Machine-learning estimates, not calculations

Compound & Method & Remark & Interfacial work of separation [J m-2] \\
\hline
LiCoO2(10-14)/Sr3P2O8(01-12) & ML-predicted r2SCAN+rVV10 & - & 1.13 \\
Nb(100)/CuAl2(101) & ML-predicted r2SCAN+rVV10 & - & 3.92 \\
ScNi2(100)/FePt(001) & ML-predicted r2SCAN+rVV10 & - & 4.24 \\
cubic C(100)/KF(100) & ML-predicted r2SCAN+rVV10 & - & 0.43 \\
PdCoO2(01-15)/Bi12GeO20(100) & ML-predicted r2SCAN+rVV10 & this method failed a lab check: work of separation & 1.52 \\
CuPd(110)–FeB-type TiSi(110) interface & ML-predicted r2SCAN+rVV10 & this method has passed no lab check, and failed one on pairs that react & 3.38 \\
TiRe(111)/Ag5SbS4(110) & ML-predicted r2SCAN+rVV10 & this method failed a lab check: work of separation & 2.99 \\
Ir(111)/TaNi2(112) & ML-predicted r2SCAN+rVV10 & - & 5.29 \\